Predictions of a model fitted to DFT (not calculations)

Si2H7C7N7 (space group Aea2) by ML-DFT-HSE06 → estimated VBM–CBM gap 5.64 eV
Fe2MgTe3 (space group P2_1/m) by ML-DFT-HSE06 → estimated VBM–CBM gap 1.05 eV
HOU (space group F-43m) by ML-DFT-HSE06 → estimated VBM–CBM gap 1.09 eV
Cu2MgS2Se2Si (space group Pmn2_1) by ML-DFT-HSE06 → estimated VBM–CBM gap 2.57 eV